the rubidium chloride (100) (Fm3̄m)/trivanadium silicide (100) (Pm3̄n) interface was studied in ML-r²SCAN+rVV10 (remark: this method failed a lab check), where its ideal work of separation (W_sep) equals 0.71 J/m2.
the platinum diphosphide (100) (Pa3̄)/PtGeSe(010) (Pca2₁) interface was studied in ML-r²SCAN+rVV10 (remark: this method failed a lab check), where its ideal work of separation (W_sep) equals 1.55 J/m2.
the yttrium disilicide (001) (I4₁/amd)/SiGe(110) (F4̄3m) interface was studied in ML-r²SCAN+rVV10 (remark: this method failed a lab check), where its ideal work of separation (W_sep) equals 1.81 J/m2.
the trinickel phosphide (110) (I4̄)/magnesium iodide (0001) (P3̄m1) interface, coincidence cell 2 was studied in ML-r²SCAN+rVV10 (remark: this method failed a lab check), where its ideal work of separation (W_sep) equals 0.35 J/m2.
P-3m1 MgO2H2(0001) on P-3m1 MgAl2C2(0001) was studied in ML-r²SCAN+rVV10 (remark: this method failed a lab check), where its ideal work of separation (W_sep) equals 0.58 J/m2.
Within ML-r²SCAN+rVV10, I4/m Nb5Se4(110) on Pm-3m LaAlO3(110) (remark: this method failed a lab check) is found to have an ideal work of separation (W_sep) of 0.89 J/m2.
Within ML-r²SCAN+rVV10, P4132 Nb3Al2C(110) on Fm-3m TiC(100) (remark: this method failed a lab check) is found to have an ideal work of separation (W_sep) of 3.11 J/m2.
the iron monoboride (210) (Pnma)/aluminum nitride (112̄0) (P6₃mc) interface was studied in ML-r²SCAN+rVV10 (remark: this method failed a lab check), where its ideal work of separation (W_sep) equals 1.99 J/m2.
the niobium nitride (101̄0) (P6̄m2)/bismuth sulfide (100) (Pnma) interface was studied in ML-r²SCAN+rVV10 (remark: this method failed a lab check), where its ideal work of separation (W_sep) equals 0.35 J/m2.
the cuprous oxide (110) (Pn3̄m)/AlInP₂(112) (P4̄m2) [zincblende (110)] interface, coincidence cell 2 was studied in ML-r²SCAN+rVV10 (remark: this method failed a lab check), where its ideal work of separation (W_sep) equals 1.57 J/m2.
Within ML-r²SCAN+rVV10, Pnma ZrPtGe(001) on Pmn21 Ag3PSe4(010) (remark: this method failed a lab check) is found to have an ideal work of separation (W_sep) of 1.71 J/m2.
the zinc(0001) (P6₃/mmc)/gallium(II) sulfide (0001) (P6₃/mmc) interface was studied in ML-r²SCAN+rVV10 (remark: this method failed a lab check), where its ideal work of separation (W_sep) equals 0.33 J/m2.
P-31m Ta2N(0001) on P-3m1 SiTe2(01-11) was studied in ML-r²SCAN+rVV10 (remark: this method failed a lab check), where its ideal work of separation (W_sep) equals 3.38 J/m2.
the zirconium trialuminide (001) (I4/mmm)/RbO(011) (Immm) interface was studied in ML-r²SCAN+rVV10 (remark: this method failed a lab check), where its ideal work of separation (W_sep) equals 0.39 J/m2.
the barium zincate (011̄2) (P3₁21)/strontium titanate (100) (Pm3̄m) interface was studied in ML-r²SCAN+rVV10 (remark: this method failed a lab check), where its ideal work of separation (W_sep) equals 1.99 J/m2.
Within ML-r²SCAN+rVV10, the barium trisulfide (100) (P4̄2₁m)/silicon(110) (Fd3̄m) interface, coincidence cell 2 (remark: this method failed a lab check) is found to have an ideal work of separation (W_sep) of 1.54 J/m2.
the molybdenum phosphide (101̄1) (P6̄m2)/potassium sulfide (110) (Fm3̄m) interface was studied in ML-r²SCAN+rVV10 (remark: this method failed a lab check), where its ideal work of separation (W_sep) equals 0.97 J/m2.
Pmc21 AlInN2(010) [wurtzite (10-10)] on R-3c Ga2O3(10-11) was studied in ML-r²SCAN+rVV10 (remark: this method failed a lab check), where its ideal work of separation (W_sep) equals 1.92 J/m2.
the praseodymium oxysulfide (0001) (P3̄m1)/silver(100) (Fm3̄m) interface was studied in ML-r²SCAN+rVV10 (remark: this method failed a lab check), where its ideal work of separation (W_sep) equals 0.87 J/m2.
the lanthanum oxide (0001) (P3̄m1)/strontium titanate (100) (Pm3̄m) interface, coincidence cell 3 was studied in ML-r²SCAN+rVV10 (remark: this method failed a lab check), where its ideal work of separation (W_sep) equals 1.46 J/m2.
I4/mmm NbGa3(101) on P-1 Mg2V2O7(010) was studied in ML-r²SCAN+rVV10 (remark: this method failed a lab check), where its ideal work of separation (W_sep) equals 1.09 J/m2.
the AuSn₄(010) (Ccce)/YbPd(110) (Pm3̄m) interface was studied in ML-r²SCAN+rVV10 (remark: this method failed a lab check), where its ideal work of separation (W_sep) equals 1.83 J/m2.
Within ML-r²SCAN+rVV10, I4/mcm TlInTe2(211) on I41/amd In2S3(001) (remark: this method failed a lab check) is found to have an ideal work of separation (W_sep) of 0.47 J/m2.
Within ML-r²SCAN+rVV10, C2/m CoGe(100) on Fm-3m Al(110) (remark: this method failed a lab check) is found to have an ideal work of separation (W_sep) of 2.91 J/m2.